Surrogate-model predictions

GaAs(110)/Cu3TaS4(110) | ML-predicted r²SCAN+rVV10 | ideal work of separation (W_sep) 0.83 J m⁻²
FeRh(111)/SrCuAs(0001) | ML-predicted r²SCAN+rVV10 (remark: this method failed a lab check: work of separation) | ideal work of separation (W_sep) 2.11 J m⁻²
Fm-3m Li2Te(111) on P42/mnm TiO2(101) | ML-predicted r²SCAN+rVV10 | ideal work of separation (W_sep) 0.53 J m⁻²
Os(0001)/MgB-terminated MgB2(10−14) | ML-predicted r²SCAN+rVV10 (remark: this method has passed no lab check, and failed one on pairs that react) | separation work 3.43 J m⁻²
Ni2Si(101)/Ru(0001) | ML-predicted r²SCAN+rVV10 | ideal work of separation (W_sep) 4.64 J m⁻²
NaN3(11-20)/HfS2(0001) | ML-predicted r²SCAN+rVV10 | ideal work of separation (W_sep) 0.26 J m⁻²
P42/mnm RuO2(100) on Fm-3m Cu(100) | ML-predicted r²SCAN+rVV10 | ideal work of separation (W_sep) 2.01 J m⁻²
SnWO4(010)/tetragonal HfO2(100) | ML-predicted r²SCAN+rVV10 | ideal work of separation (W_sep) 0.83 J m⁻²